Approximate values: calculated results with some random noise added.

The table lists the approximate r2SCAN+rVV10 with HSE06 band edges valence band discontinuity ΔE<sub>v</sub> (positive if higher in WTe<sub>2</sub>) for 1L-SnSe<sub>2</sub>/1L-WTe<sub>2</sub> (remark: unreliable, as it has next to no gap; this method failed a lab check: barrier for holes) as 1.29 eV.
This section concerns 1L-WSTe/1L-HfSe<sub>2</sub> (remark: unreliable, as it has next to no gap; this method failed a lab check: barrier for holes), whose valence band discontinuity ΔE<sub>v</sub> (positive if higher in HfSe<sub>2</sub>) in approximate r2SCAN+rVV10 with HSE06 band edges is -1.3 eV.
The short answer is that the approximate r2SCAN+rVV10 with HSE06 band edges valence band discontinuity ΔE<sub>v</sub> (positive if higher in ZnPS<sub>3</sub>) for 1L-WS<sub>2</sub>/1L-ZnPS<sub>3</sub> (remark: this method failed a lab check: barrier for holes) is -1.05 eV.
Applied to GeS on GaS (remark: this method failed a lab check: barrier for holes), approximate r2SCAN+rVV10 with HSE06 band edges gives the valence band discontinuity ΔE<sub>v</sub> (positive if higher in GaS) as -1.25 eV.
Using approximate r2SCAN+rVV10 with HSE06 band edges, we find that the valence band discontinuity ΔE<sub>v</sub> (positive if higher in PtSTe) for 1L-PtSeTe/1L-PtSTe (remark: this method failed a lab check: barrier for holes) is 0.1 eV.
The approximate r2SCAN+rVV10 with HSE06 band edges valence band discontinuity ΔE<sub>v</sub> (positive if higher in TiNBr) for 1L-PdSe<sub>2</sub>/1L-TiNBr (remark: unreliable, as it has next to no gap; this method failed a lab check: barrier for holes) is about -1.17 eV.
When 1L-BiOCl/1L-GaSe (remark: this method failed a lab check: barrier for holes) is treated with approximate r2SCAN+rVV10 with HSE06 band edges, the valence band discontinuity ΔE<sub>v</sub> (positive if higher in GaSe) is about 1.73 eV.
The approximate r2SCAN+rVV10 with HSE06 band edges functional places the valence band discontinuity ΔE<sub>v</sub> (positive if higher in MoSe<sub>2</sub>) for 1L-HfNI/1L-MoSe<sub>2</sub> (remark: this method failed a lab check: barrier for holes) at -0.51 eV.
In the case of WSSe on HfSe2 (remark: this method failed a lab check: barrier for holes), the valence band discontinuity ΔE<sub>v</sub> (positive if higher in HfSe<sub>2</sub>) from approximate r2SCAN+rVV10 with HSE06 band edges is -1.00 eV.
If you need the valence band discontinuity ΔE<sub>v</sub> (positive if higher in MoSi<sub>2</sub>N<sub>4</sub>) for MoS2 on MoSi2N4 (remark: this method failed a lab check: barrier for holes), approximate r2SCAN+rVV10 with HSE06 band edges gives 0.16 eV.
This section concerns 1L-SnS/1L-MoTe<sub>2</sub> (remark: this method failed a lab check: barrier for holes), whose valence band discontinuity ΔE<sub>v</sub> (positive if higher in MoTe<sub>2</sub>) in approximate r2SCAN+rVV10 with HSE06 band edges is -0.25 eV.
At the approximate r2SCAN+rVV10 with HSE06 band edges level, the valence band discontinuity ΔE<sub>v</sub> (positive if higher in WSeTe) for 1L-MoSeS/1L-WSeTe (remark: this method failed a lab check: barrier for holes) is about 1.3 eV.
The approximate r2SCAN+rVV10 with HSE06 band edges data give the valence band discontinuity ΔE<sub>v</sub> (positive if higher in HfNBr) for 1L-Bi<sub>2</sub>Se<sub>3</sub>/1L-HfNBr (remark: this method failed a lab check: barrier for holes) as -0.7 eV.
Checked the approximate r2SCAN+rVV10 with HSE06 band edges valence band discontinuity ΔE<sub>v</sub> (positive if higher in SnS) for HfSe2 on SnS (remark: this method failed a lab check: barrier for holes) and got -0.29 eV.
The valence band discontinuity ΔE<sub>v</sub> (positive if higher in MoSi<sub>2</sub>N<sub>4</sub>) obtained with approximate r2SCAN+rVV10 with HSE06 band edges for LaOBr on MoSi2N4 (remark: this method failed a lab check: barrier for holes) is about 1.90 eV.
The approximate r2SCAN+rVV10 with HSE06 band edges result for the valence band discontinuity ΔE<sub>v</sub> (positive if higher in ZrNCl) of 1L-BiITe/1L-ZrNCl (remark: this method failed a lab check: barrier for holes) is about -1.70 eV.
With exchange and correlation described by approximate r2SCAN+rVV10 with HSE06 band edges, the valence band discontinuity ΔE<sub>v</sub> (positive if higher in MoSeS) for Mo0.75W0.25Te2 on MoSeS (remark: this method failed a lab check: barrier for holes) is about -1.2 eV.
